Machine-learning estimates, not calculations

We ran ML-estimated r2SCAN+rVV10 on the YNi2(110)/SiO2(001) (P4_12_12) interface (remark: this method failed a lab check: work of separation) and found that its work of separation W_sep is 2.63 J/m².
When the Lu(0001)/AlP(110) interface is calculated with ML-estimated r2SCAN+rVV10 (remark: this method failed a lab check: work of separation), the work of separation W_sep is 2.34 J/m².
We ran ML-estimated r2SCAN+rVV10 on Pm-3m TbMg(110) on I4/mmm VNi3(101) and found that its work of separation W_sep is 3.55 J/m².
When Fd-3m LiZn(100) on P6/mmm YGa2(0001) is calculated with ML-estimated r2SCAN+rVV10, the work of separation W_sep is 1.88 J/m².
When the hexagonal C(0001)/Pd2Si(10-10) interface is calculated with ML-estimated r2SCAN+rVV10, the work of separation W_sep is 0.49 J/m².
We ran ML-estimated r2SCAN+rVV10 on the Nb3Au(110)/BiO2(111) interface (remark: this method failed a lab check: work of separation) and found that its work of separation W_sep is 6.82 J/m².
We ran ML-estimated r2SCAN+rVV10 on P4/mmm FeNi(101) on I-42d CuAlS2(101) (remark: this method failed a lab check: work of separation) and found that its work of separation W_sep is 1.66 J/m².
We ran ML-estimated r2SCAN+rVV10 on the SnTe(110)/TlAsS2(001) interface and found that its work of separation W_sep is 0.34 J/m².
We ran ML-estimated r2SCAN+rVV10 on the Nb5N6(10-10)/MgS(100) interface (remark: this method failed a lab check: work of separation) and found that its work of separation W_sep is 1.65 J/m².
When the Mo2GaC(10-10)/Co2MnSn(110) interface is calculated with ML-estimated r2SCAN+rVV10, the work of separation W_sep is 2.38 J/m².
We ran ML-estimated r2SCAN+rVV10 on the HoTe(100)/Mo2GaC(0001) interface and found that its work of separation W_sep is 2.46 J/m².
We ran ML-estimated r2SCAN+rVV10 on the Zn(0001)/PdCoO2(01-12) interface and found that its work of separation W_sep is 1.52 J/m².
When the NdTe(100)/Lu2O3(100) interface is calculated with ML-estimated r2SCAN+rVV10 (remark: this method failed a lab check: work of separation), the work of separation W_sep is 1.09 J/m².
We ran ML-estimated r2SCAN+rVV10 on the ScF3(100)/KF(100) interface and found that its work of separation W_sep is 0.54 J/m².
We ran ML-estimated r2SCAN+rVV10 on the GdScO3(110)/MgSiN2(010) interface and found that its work of separation W_sep is 2.15 J/m².
We ran ML-estimated r2SCAN+rVV10 on the LiAlGe(110)/SrS(100) interface and found that its work of separation W_sep is 0.41 J/m².
When the Ta4AlC3(0001)/TaSi2(0001) interface is calculated with ML-estimated r2SCAN+rVV10, the work of separation W_sep is 5.01 J/m².
When Ta(110) on top of YAlO3(010) is calculated with ML-estimated r2SCAN+rVV10 (remark: this method failed a lab check: a work of adhesion's change between two substrates), the work of separation W_sep is 2.85 J/m².
We ran ML-estimated r2SCAN+rVV10 on the TiGe2(111)/Ti2AlC(0001) interface and found that its work of separation W_sep is 3.78 J/m².
When the MgTi2O5(110)/AlF3(01-12) interface is calculated with ML-estimated r2SCAN+rVV10, the work of separation W_sep is 1.06 J/m².
We ran ML-estimated r2SCAN+rVV10 on the PdTe2(0001)/KTbS2(0001) interface (remark: this method failed a lab check: work of separation) and found that its work of separation W_sep is 0.33 J/m².
When P-3m1 Hf2N2S(0001) on I4122 CdAs2(100) is calculated with ML-estimated r2SCAN+rVV10, the work of separation W_sep is 0.62 J/m².
When Ag(111) on top of NbC(110) is calculated with ML-estimated r2SCAN+rVV10 (remark: this method has passed no lab check, and failed one on pairs that react), the work of separation W_sep is 2.62 J/m².
We ran ML-estimated r2SCAN+rVV10 on Fm-3m Cu(110) on Fm-3m MnS(100) (remark: this method failed a lab check: work of separation) and found that its work of separation W_sep is 1.55 J/m².